Estimated by a model fitted to DFT

Within ML-r2SCAN+rVV10, Fm3̄m CaO(100)/Fm3̄m CsF(100) is found to have a work of separation per unit area of 0.33 J/m².

Within ML-r2SCAN+rVV10, I4/mcm Mo5Ge3(110) on Fm-3m Rb2Se(111) (remark: this method failed a lab check: work of separation) is found to have a work of separation per unit area of 0.47 J/m².

Pm-3n Mo3Ge(100) on Fm-3m TbTe(100) was studied in ML-r2SCAN+rVV10, where its work of separation per unit area equals 1.96 J/m².

Within ML-r2SCAN+rVV10, ZnO(101̄0) with an Au(001) overlayer (remark: this method failed a lab check: a work of adhesion's change between two substrates) is found to have an interface separation energy of 1.28 J/m².

Pnma SrRuO₃(010)/Pnma NaMgF₃(010) was studied in ML-r2SCAN+rVV10 (remark: this method failed a lab check: work of separation), where its work of separation per unit area equals 1.86 J/m².

P6₃/mmc La(0001)/P6₃/mcm Hf₅Al₃N(101̄1) was studied in ML-r2SCAN+rVV10, where its work of separation per unit area equals 2.63 J/m².

Within ML-r2SCAN+rVV10, Pm3̄n Nb₃Te(110)/P6₃/mmc LaSeF(0001) (remark: this method failed a lab check: work of separation) is found to have a work of separation per unit area of 1.32 J/m².

Within ML-r2SCAN+rVV10, Fm-3m ErSb(100) on P63/mmc Ta3AlC2(0001) is found to have a work of separation per unit area of 2.51 J/m².

Fm3̄m K₂PdCl₆(110)/F4̄3m GaP(110) was studied in ML-r2SCAN+rVV10, where its work of separation per unit area equals 0.67 J/m².

Within ML-r2SCAN+rVV10, Fm3̄m LaSb(100)/P4/nmm PbClF(001) (remark: this method failed a lab check: work of separation) is found to have a work of separation per unit area of 0.3 J/m².

Cmce Ga(100)/Cmcm LaRh(001) was studied in ML-r2SCAN+rVV10, where its work of separation per unit area equals 2.39 J/m².

Within ML-r2SCAN+rVV10, Pm3̄m ScPt₃(100)/Fm3̄m Rh(111) is found to have a work of separation per unit area of 4.45 J/m².

Im3̄m Nb(110)/I4/mcm Ni₂B(101) was studied in ML-r2SCAN+rVV10, where its work of separation per unit area equals 4.6 J/m².

Fm-3m Pb(111) on P-3m1 Sb2Te(0001) was studied in ML-r2SCAN+rVV10, where its work of separation per unit area equals 0.55 J/m².

Pnma SrCaSi(001)/Pmc2₁ ScAlN₂(010) [wurtzite (10-10)] was studied in ML-r2SCAN+rVV10, where its work of separation per unit area equals 1.27 J/m².

Within ML-r2SCAN+rVV10, R3̄ La₄Ti₃O₁₂(0001)/R3̄c Al₂O₃(0001) is found to have a work of separation per unit area of 2.24 J/m².